Surrogate-model predictions

## hexagonal Ta₅N₆(101̄0) on a cubic Au(111) substrate
ML-predicted r2SCAN+rVV10 results
interface separation energy: 2.95 J/m²

## TaN(101̄1) (P6̄m2) on a cubic Co₂MnSi(110) substrate
ML-predicted r2SCAN+rVV10 results
interface separation energy: 4.21 J/m²

## Al(001) in contact with scheelite-structured CaWO₄(112)
ML-predicted r2SCAN+rVV10 results
remark: this method failed a lab check: a work of adhesion's change between two substrates
work of interfacial separation per unit area: 0.62 J/m²

## Be(0001) in contact with fluorite-structured ThO₂(110)
ML-predicted r2SCAN+rVV10 results
remark: this method failed a lab check: a work of adhesion's change between two substrates
work of interfacial separation per unit area: 0.96 J/m²

## hexagonal VP(101̄0) on a cubic PbSe(100) substrate
ML-predicted r2SCAN+rVV10 results
remark: this method failed a lab check: work of separation
interface separation energy: 0.76 J/m²

## tetragonal ZnSiAs₂(101) on a cubic BaSnO₃(110) substrate
ML-predicted r2SCAN+rVV10 results
interface separation energy: 0.88 J/m²

## cubic PdAs₂(111) on a TiSi₂(001) (Fddd) substrate
ML-predicted r2SCAN+rVV10 results
interface separation energy: 2.73 J/m²

## tetragonal Zr₂Ni(211) on a cubic Ni(111) substrate
ML-predicted r2SCAN+rVV10 results
interface separation energy: 4.54 J/m²

## tetragonal Ta₂Si(112) on a cubic AlSb(111)A substrate
ML-predicted r2SCAN+rVV10 results
remark: this method failed a lab check: work of separation
interface separation energy: 2.74 J/m²

## rhombohedral KTbS₂(0001) on a cubic Cs₂PbCl₆(111) substrate
ML-predicted r2SCAN+rVV10 results
interface separation energy: 0.33 J/m²

## cubic ScPt(110) on a cubic YB₆(110) substrate
ML-predicted r2SCAN+rVV10 results
interface separation energy: 3.08 J/m²

## orthorhombic Cu₃Sn(100) on a cubic PbS(110) substrate
ML-predicted r2SCAN+rVV10 results
remark: this method failed a lab check: work of separation
interface separation energy: 0.81 J/m²

## cubic Ir(100) on a hexagonal CuS(0001) substrate
ML-predicted r2SCAN+rVV10 results
interface separation energy: 2.53 J/m²

## Sc(0001) in contact with scheelite-structured CaWO₄(112)
ML-predicted r2SCAN+rVV10 results
remark: this method failed a lab check: a work of adhesion's change between two substrates
work of interfacial separation per unit area: 2.4 J/m²

## Fm-3m InTe(110) on P63/mmc BN(0001)
ML-predicted r2SCAN+rVV10 results
remark: this method failed a lab check: work of separation
interface separation energy: 0.32 J/m²

## cubic ScB₁₂(111) on a hexagonal SrPd₅(101̄0) substrate
ML-predicted r2SCAN+rVV10 results
interface separation energy: 3.97 J/m²